Rough figures, taken from calculations and perturbed at random

[approximate HSE] monoclinic hafnium(IV) oxide, Sc-vacancy pair (Sc_Hf–V_O): charge-state transition level (0/+1) referenced to the VBM = 4.19 eV